The numbers that follow are not calculations or measurements: all are machine-learned estimates of what the specified method would give. Some random noise has been added.

Using ML-HSE06 hybrid DFT, we find that the binding energy (positive if they attract) (between neutral defects) for a nitrogen–ruthenium defect pair (NGe–RuGe) in zinc-blende SiGe (alloy in an ordered configuration) is about 1.21 eV.
Going by ML-HSE06 hybrid DFT, the cluster binding energy (isolated neutral vacancy and dopants minus the neutral cluster) for a cluster of three In and one S substituted next to a vacancy in diamond-cubic Ge (Fd-3m) should be 5.22 eV.
The short answer is that the ML-HSE06 hybrid DFT binding energy of the complex for neutral defects (> 0 is attractive) for Be on Ge's site next to Li on Ge's site in diamond-cubic Ge (Fd-3m) is 0.9 eV.
Result for the S–B complex (S_Si–B_Si) in zinc-blende Si0.5Ge0.5 (ordered alloy phase), ML-HSE06 hybrid DFT level, binding energy E_b for neutral defects (positive if bound): 1.4 eV.
In this work, the pair binding energy (neutral pair from neutral constituents, energy released on pairing) for the Te-Cr pair (Te$_{\mathrm{Ge}}$–Cr$_{\mathrm{i}}$) in α-germanium at the ML-HSE06 hybrid DFT level is about 0.63 eV.
Note on the nickel–ruthenium complex (Ni_{Si}–Ru_{Si}) in Si: binding energy (positive if they attract) (between neutral defects) with ML-HSE06 hybrid DFT is 0.8 eV.
Estimated interstitial binding energy (relative to the existing neutral cluster and a distant neutral interstitial, positive if bound) for a dopant-vacancy complex of composition GaV in diamond-cubic Ge (Fd-3m) after capturing the Nb interstitial (ML-HSE06 hybrid DFT): about 2.54 eV.
If you need the E_bind for neutral pair from neutral constituents (> 0 is attractive) for Ba on Ge's site next to Ba on Si's site in zinc-blende SiGe (F-43m, an ordered alloy), ML-HSE06 hybrid DFT gives 2.5 eV.
The incremental binding energy (separate cluster and interstitial minus the combined complex, all neutral) that ML-HSE06 hybrid DFT assigns to a vacancy decorated with four Sb on adjacent substitutional sites in diamond-cubic germanium with an extra Ta atom between lattice sites attached is 1.6 eV.
The entry for the Co interstitial added to a vacant site bordered by four Be in substitutional positions in silicon records the ML-HSE06 hybrid DFT trapping energy (energy released when the neutral cluster binds one more neutral interstitial) as 1.4 eV.
The value we adopt for the ML-HSE06 hybrid DFT binding energy (positive if they attract) (between neutral defects) of a pair made of molybdenum in an interstitial position and nickel in an interstitial position in Si (silicon) is 1.0 eV.
Our ML-HSE06 hybrid DFT estimate of the interstitial-to-cluster binding energy for the complex formed when the Fe_i defect joins a dopant-vacancy complex of composition SbV in α-Ge (remark: all defects neutral) is 3.12 eV.
The value we adopt for the ML-HSE06 hybrid DFT complex binding energy for neutral pair from neutral constituents (positive = bound) of the Co–As complex (Co_Si–As_Ge) in zinc-blende SiGe (F-43m, no. 216, ordered alloy) is 1.9 eV.
Based on ML-HSE06 hybrid DFT, the E$_{bind}$ (neutral defects, isolated defects minus complex) for a nearest-neighbor C$_{i}$–H$_{Ge}$ pair in germanium is estimated at 3.08 eV.
According to ML-HSE06 hybrid DFT, the E_bind (neutral pair from neutral constituents, energy released on pairing) for the (Mn_Si–V_Si) defect complex in zincblende Si0.5Ge0.5 (F-43m, no. 216, chemically ordered alloy) equals about 1.2 eV.
The entry for Co on Ge's site next to interstitial S in zinc-blende SiGe (F-43m, an ordered alloy) records the ML-HSE06 hybrid DFT Eb for neutral defects (positive means attraction) as 1.37 eV.
In the case of the vanadium interstitial paired with O at the Si position in zinc-blende Si0.5Ge0.5 (F-43m, No. 216, alloy in an ordered configuration), the binding energy (positive if they attract) (between neutral defects) from ML-HSE06 hybrid DFT is about 2.81 eV.
